Neural-network predictions:

Crystal & Method & n-type Schottky barrier height [eV] \\
\hline
TiN(001)/Ta2O5(100) (B-type pentoxide type) stack & ML-r2SCAN+rVV10 with HSE06 band edges & 0.46 \\
NiAl(110)/AlN(10−10) (wurtzite type) stack & ML-r2SCAN+rVV10 with HSE06 band edges & 3.04 \\
Tl(0001)/LiYF4(101) (scheelite type) stack & ML-r2SCAN+rVV10 with HSE06 band edges & 3.47 \\
V(110)/BaWO4(001) (scheelite type) stack & ML-r2SCAN+rVV10 with HSE06 band edges & 1.39 \\
Ag(111) on GaN(10−10) (wurtzite structure) & ML-r2SCAN+rVV10 with HSE06 band edges & 1.45 \\
Sn(100) on B2O3(01−11) (trigonal boria structure) & ML-r2SCAN+rVV10 with HSE06 band edges & 3.02 \\
K(110)/Sn-terminated CaSnO3(010) (orthorhombic perovskite type) stack & ML-r2SCAN+rVV10 with HSE06 band edges & 0.30 \\
Rh(111) on BaO(110) (rock salt structure) & ML-r2SCAN+rVV10 with HSE06 band edges & 1.15 \\
Ta(110)/Ti-terminated PbTiO3(100) (tetragonal perovskite type) stack & ML-r2SCAN+rVV10 with HSE06 band edges & 0.29 \\
W(110) on Sr-ended SrHfO3(101) (orthorhombic perovskite structure) & ML-r2SCAN+rVV10 with HSE06 band edges & 1.63 \\
Ni(001)/Li2CO3(001) (zabuyelite type) stack & ML-r2SCAN+rVV10 with HSE06 band edges & 3.75 \\
In(101)/Sr2TiO4(001) (K2NiF4 type) stack & ML-r2SCAN+rVV10 with HSE06 band edges & 0.29 \\
Ta(110) on TeO2(101) (paratellurite structure) & ML-r2SCAN+rVV10 with HSE06 band edges & 1.67 \\
Pt3Sn(111)/ZrO2-terminated BaZrO3(001) (cubic perovskite type) stack & ML-r2SCAN+rVV10 with HSE06 band edges & 2.29 \\
Ta(110)/GaN(10−10) (wurtzite type) stack & ML-r2SCAN+rVV10 with HSE06 band edges & 0.99 \\
Cu(111)/Li2O(110) (antifluorite type) stack & ML-r2SCAN+rVV10 with HSE06 band edges & 3.66 \\
RuAl(110)/MgTiO3(10−14) (ilmenite type) stack & ML-r2SCAN+rVV10 with HSE06 band edges & 1.17 \\
NiAl(110)/GeO2(100) (rutile structure) stack & ML-r2SCAN+rVV10 with HSE06 band edges & 0.01 \\
Ru(0001)/MgO(001) (rock salt type) stack & ML-r2SCAN+rVV10 with HSE06 band edges & 3.77 \\
Pt(111)/Li3PO4(010) (lithiophosphate type) stack & ML-r2SCAN+rVV10 with HSE06 band edges & 5.10 \\
Ni(111)/YOF(0001) (rhombohedral oxyfluoride type) stack & ML-r2SCAN+rVV10 with HSE06 band edges & 3.14 \\
Pd(111)/Nb2O5(100) (B-type pentoxide type) stack & ML-r2SCAN+rVV10 with HSE06 band edges & 0.64 \\
Al3Sc(111) on Sr-ended SrHfO3(101) (orthorhombic perovskite structure) & ML-r2SCAN+rVV10 with HSE06 band edges & 1.65 \\
Al(111) on ZrO2(101) (tetragonal zirconia structure) & ML-r2SCAN+rVV10 with HSE06 band edges & 1.24 \\